Note: every value here is a machine-learned estimate of the named method's result; none was calculated or measured. Some random noise has been added.

ML-r2SCAN+rVV10 predicts the relaxed film-substrate work of separation for baddeleyite-type hafnium oxide (-111) covered first with 9.9e14 atoms/cm² of boron and then with titanium aluminide (101) (remark: this method failed a lab check: a work of adhesion's change between two substrates) to be 1.30 J m⁻².
ML-DFT-r2SCAN puts the bulk-to-interface transfer energy (dopant energy at the best interface site minus that in the semiconductor) for a single manganese interstitial at the interface that silicon(001) forms with ZrOs (remark: an idealized interface) at -2.2 eV.
System: F on O's site next to Te on O's site in α-quartz SiO2 (P3221); functional: ML-DFT-HSE06; Eb for neutral defects (positive means attraction): about -0.50 eV.
For reference, the ML-DFT-r2SCAN energy of segregation (dopant at the optimal interface site minus dopant in the semiconductor) for an interstitial gold atom at the interface that silicon(001) forms with AuCu (remark: an idealized interface) is -1.32 eV.
With exchange and correlation described by ML-DFT-HSE06, the binding energy of the complex (positive if bound) for neutral pair from neutral constituents for a zinc interstitial defect neighboring bismuth replacing oxygen in α-tin monoxide (P4/nmm) is 0.4 eV.
The ML-DFT-HSE06 result for the binding energy (isolated defects minus complex) for neutral defects of Cu on a lattice site neighboring Ti on a lattice site in elemental silicon (Si) is 1.18 eV.
The binding energy of the complex (energy cost of separating the pair) for neutral defects obtained with ML-DFT-HSE06 for Mg on Si's site next to interstitial N in ZrSiO4 (I41/amd) is 3.7 eV.
The ML-DFT-r2SCAN interfacial segregation energy (energy at the preferred interface site, taking the semiconductor interior as zero) for sulfur on a host lattice site at the interface between CaGe and silicon(110) (remark: an idealized interface) is about -2.4 eV.
The short answer is that the ML-DFT-HSE06 pair binding energy for the 1NN complex of the scandium-on-Te substitution with tantalum substituting for Te in monolayer molybdenum ditelluride (remark: all defects neutral) is 0.8 eV.
The ML-DFT-r2SCAN data give the interfacial dopant segregation energy for an interface between Ti5Sn3 (relaxed from COD 1541129) and silicon(111) containing an interstitial lithium atom (remark: an idealized interface) as -0.2 eV.
Modelling the N_i defect at the interface between strontium and silicon(001) (remark: an idealized interface) with ML-DFT-r2SCAN, one finds that the dopant segregation energy is -2.7 eV.
The table lists the ML-DFT-r2SCAN interfacial work of separation (both surfaces relaxed, impurity retained by the one that binds it more strongly) for cobalt aluminide (110) deposited over 9.8e14 atoms/cm² of nitrogen on baddeleyite-type zirconia(-111) (remark: not checked against measurements) as about 1.61 J m⁻².
The ML-DFT-HSE06 value of the binding energy of the added interstitial for diamond-cubic Ge (#227) containing the sulfur interstitial attached to a dopant-vacancy complex of composition Sb4V (remark: all defects neutral) is about 0.0 eV.
This section concerns the bromine–tantalum complex (Br$_\text{O}$–Ta$_\text{i}$) in bixbyite indium oxide (Ia$\bar{3}$), whose binding energy (positive if they attract) (between neutral defects) in ML-DFT-HSE06 is -1.31 eV.
